Learned estimates of DFT results (not first-principles results).

When triclinic Gd2B8O15 (#2) is calculated with ML-r2SCAN shifted to the HSE06 gap + spin-orbit coupling, the ideal solar cell efficiency for a 0.5 μm thick absorber with direct absorption only is 0 %.

When trigonal MgCdMnTe3 (#156) is calculated with ML-r2SCAN+rVV10 shifted to the HSE06 gap, the ideal solar cell efficiency for a 0.5 μm thick absorber with direct absorption only is 10 %.

When trigonal BaAl2P2 (#147) is calculated with ML-r2SCAN+rVV10 shifted to the HSE06 gap, the ideal solar cell efficiency for a 0.5 μm thick absorber with direct absorption only is 13 %.

We ran ML-r2SCAN shifted to the HSE06 gap on monoclinic CaPdN(AsN4) (#15) and found that its ideal solar cell efficiency for a 0.5 μm thick absorber with direct absorption only is 21 %.

We ran ML-r2SCAN+rVV10 shifted to the HSE06 gap on triclinic S10H14F6N2O4V2 (#2) and found that its ideal solar cell efficiency for a 0.5 μm thick absorber with direct absorption only is 11 %.

We ran ML-r2SCAN shifted to the HSE06 gap + spin-orbit coupling on tetragonal Cd2BeTe3 (#136) and found that its ideal solar cell efficiency for a 0.5 μm thick absorber with direct absorption only is 20 %.

When triclinic MgFe3B7PH2O18 (#2) is calculated with ML-r2SCAN+U shifted to the HSE06 gap, the ideal solar cell efficiency for a 0.5 μm thick absorber with direct absorption only is 0 %.

When monoclinic Sr(O2)2 (#5) is calculated with ML-r2SCAN shifted to the HSE06 gap, the ideal solar cell efficiency for a 0.5 μm thick absorber with direct absorption only is 11 %.

We ran ML-r2SCAN+U shifted to the HSE06 gap on PbNi2TiO6 (R3) and found that its ideal solar cell efficiency for a 0.5 μm thick absorber with direct absorption only is 9 %.

When orthorhombic RbONpS3 (#63) is calculated with ML-r2SCAN+rVV10 shifted to the HSE06 gap, the ideal solar cell efficiency for a 0.5 μm thick absorber with direct absorption only is 27 %.

When monoclinic AgBr2F (#8) is calculated with ML-r2SCAN+rVV10 shifted to the HSE06 gap, the ideal solar cell efficiency for a 0.5 μm thick absorber with direct absorption only is 15 %.

When triclinic Si19H16N2O2S (#2) is calculated with ML-r2SCAN+rVV10 shifted to the HSE06 gap, the ideal solar cell efficiency for a 0.5 μm thick absorber with direct absorption only is 10 %.

When triclinic Mn3Fe3W2O16 (#2) is calculated with ML-r2SCAN+U shifted to the HSE06 gap, the ideal solar cell efficiency for a 0.5 μm thick absorber with direct absorption only is 14 %.

When BaBi3O4TeI (Pmn21) is calculated with ML-r2SCAN shifted to the HSE06 gap, the ideal solar cell efficiency for a 0.5 μm thick absorber with direct absorption only is 15 %.

We ran ML-r2SCAN+rVV10 shifted to the HSE06 gap on tetragonal CaIn2Se4 (#121) and found that its ideal solar cell efficiency for a 0.5 μm thick absorber with direct absorption only is 18 %.

When ZnSbPO6 (Pca21) is calculated with ML-r2SCAN+U shifted to the HSE06 gap, the ideal solar cell efficiency for a 0.5 μm thick absorber with direct absorption only is 0 %.

When NH4(HF)3F (R3c) is calculated with ML-r2SCAN+rVV10 shifted to the HSE06 gap, the ideal solar cell efficiency for a 0.5 μm thick absorber with direct absorption only is 0 %.

We ran ML-r2SCAN shifted to the HSE06 gap + spin-orbit coupling on tetragonal BiIn2O4 (#126) and found that its ideal solar cell efficiency for a 0.5 μm thick absorber with direct absorption only is 11 %.

When orthorhombic AlTeAs3 (#62) is calculated with ML-r2SCAN shifted to the HSE06 gap, the ideal solar cell efficiency for a 0.5 μm thick absorber with direct absorption only is 21 %.

We ran ML-r2SCAN+rVV10 shifted to the HSE06 gap on trigonal ZnH(OH) (#156) and found that its ideal solar cell efficiency for a 0.5 μm thick absorber with direct absorption only is 0 %.

When GaFeI6 (R-3) is calculated with ML-r2SCAN+rVV10 shifted to the HSE06 gap, the ideal solar cell efficiency for a 0.5 μm thick absorber with direct absorption only is 27 %.

When CsGeF5 (Imma) is calculated with ML-r2SCAN shifted to the HSE06 gap + spin-orbit coupling, the ideal solar cell efficiency for a 0.5 μm thick absorber with direct absorption only is 0 %.

We ran ML-r2SCAN+rVV10 shifted to the HSE06 gap on rhombohedral KLi2BiCl6 (#148) and found that its ideal solar cell efficiency for a 0.5 μm thick absorber with direct absorption only is 0 %.

We ran ML-r2SCAN+rVV10 shifted to the HSE06 gap on monoclinic C12H16CoN2O6 (#15) and found that its ideal solar cell efficiency for a 0.5 μm thick absorber with direct absorption only is 0 %.

When trigonal Ni2TeO6 (#149) is calculated with ML-r2SCAN shifted to the HSE06 gap, the ideal solar cell efficiency for a 0.5 μm thick absorber with direct absorption only is 20 %.

When monoclinic Cd2Sr3HfS8 (#9) is calculated with ML-r2SCAN shifted to the HSE06 gap, the ideal solar cell efficiency for a 0.5 μm thick absorber with direct absorption only is 5 %.

When monoclinic C14H11BiI3N (#15) is calculated with ML-r2SCAN+rVV10 shifted to the HSE06 gap, the ideal solar cell efficiency for a 0.5 μm thick absorber with direct absorption only is 4 %.

We ran ML-r2SCAN shifted to the HSE06 gap on In12Ga4BiP15 (P-4m2) and found that its ideal solar cell efficiency for a 0.5 μm thick absorber with direct absorption only is 24 %.

We ran ML-r2SCAN+rVV10 shifted to the HSE06 gap on orthorhombic Dy(OH)2Cl (#62) and found that its ideal solar cell efficiency for a 0.5 μm thick absorber with direct absorption only is 0 %.

When rhombohedral RhTe6Cl3 (#167) is calculated with ML-r2SCAN+rVV10 shifted to the HSE06 gap, the ideal solar cell efficiency for a 0.5 μm thick absorber with direct absorption only is 22 %.

We ran ML-r2SCAN+U shifted to the HSE06 gap on rhombohedral CaMn2SnBi2O9 (#146) and found that its ideal solar cell efficiency for a 0.5 μm thick absorber with direct absorption only is 22 %.

When trigonal GdAg2InS4 (#164) is calculated with ML-r2SCAN shifted to the HSE06 gap, the ideal solar cell efficiency for a 0.5 μm thick absorber with direct absorption only is 20 %.